These calculated values have been blurred a little, so none is exact.

The approximate r2SCAN+rVV10 with HSE06 band edges functional places the conduction offset (film less substrate) for rhombohedral Ba₃Nb₂O₈(01-15) with a trigonal Te(10-10) overlayer at -3.48 eV.
If you need the solute-vacancy binding energy (positive if they attract) for diffusion of molybdenum-site nickel via molybdenum vacancies in Mo (Im-3m, No. 229, bcc), approximate DFT (r2SCAN) gives 0.2 eV.
The short answer is that the approximate r2SCAN+rVV10 work of separation for bilayer MoMnTeO6 is about 0.65 J/m².
Based on approximate DFT (r2SCAN), the energy relative to the main interface site (as an interstitial, in the interior of In0.5Al0.5As) for an interstitial copper atom at the interface of In₀.₅Al₀.₅As grown on (001)-oriented In₀.₅Ga₀.₅As (at a coverage of 1.44 × 10¹⁴ atoms cm⁻²) is estimated at about 0.0 eV.
Turning to Be in place of Ge at the interface of GaAs on Ge(001) (1.55×10¹⁴ per cm²), the approximate DFT (r2SCAN) energy relative to the main interface site (in place of Ge, in the second atomic layer of Ge) amounts to about 0.69 eV.
The table lists the approximate DFT (r2SCAN) partition energy (inside Si0.5Ge0.5 less inside Si) for the Br interstitial at the interface between Si₀.₅Ge₀.₅ and the Si(111) substrate (at a coverage of 1.95 × 10¹⁴ atoms cm⁻²) (remark: another sort of site lies lower; the alloy is an ordered stand-in) as -0.47 eV.
Our approximate r2SCAN+rVV10 with HSE06 band edges estimate of the hole barrier from the lower sheet into the upper for 1L-Bi₂Te₃/1L-Sb₂Te₃ (remark: this method failed a lab check: barrier for holes) is about 0.28 eV.
Next is the junction between ZnTe₀.₁₈₇₅Se₀.₈₁₂₅ and Ge₀.₉₃₇₅Si₀.₀₆₂₅, (110) orientation, at the in-plane lattice constant of GaAs (remark: this method failed a lab check: barrier for electrons), where approximate HSE06+SOC puts the electron barrier from the first layer into the second at about -0.21 eV.
For reference, the approximate dielectric-dependent hybrid+SOC hole barrier from the first layer into the second for the junction between β-Al₁.₂₅In₀.₅Ga₀.₂₅O₃ and β-Ga₀.₇₅Al₁.₂₅O₃, (010) orientation, at the in-plane lattice constant of β-Ga₂O₃ (remark: this method failed a lab check: barrier for holes) is -0.06 eV.
Estimated transition level above valence band (+2/+1) for Ga on Mg's site next to a vacancy of Mg in MgO (Fm-3m) (approximate DFT (r2SCAN)): -0.6 eV.
The table lists the approximate PBE0 transition level above valence band (+4/+3) for a carbon–fluorine defect pair (C_O–F_O) in alpha-Al₂O₃ (remark: C_O–F_O(+4) may not be converged) as 2.09 eV.
Question: For the rhombohedral Ni₃S₂(01-12)/monoclinic AlGa₃N₄(010) [wurtzite (11-20)] interface (remark: this method failed a lab check: work of separation), what is the work of separation in approximate r2SCAN+rVV10? Answer: 1.69 J/m².
Evaluating the upper bound on the migration barrier (within the (1 0 0) plane) for antimony interstitial migration in Ga₂O₃ (C2/m, No. 12, β-phase, q=+3) with approximate DFT (r2SCAN) gives 1.78 eV.
In the case of the junction between Mg₀.₄₃₇₅Zn₀.₅₆₂₅Se and Mg₀.₈₁₂₅Hg₀.₁₈₇₅S, (001) orientation, at the in-plane lattice constant of GaAs, the hole barrier from the first layer into the second from approximate HSE06+SOC is 0.67 eV.
This section concerns carbon interstitial migration in BN (P6₃/mmc, No. 194, hexagonal, q=0, unpaired electrons: 2), whose migration barrier (within the (0 0 1) plane) in approximate hybrid DFT (HSE06) is about 0.7 eV.
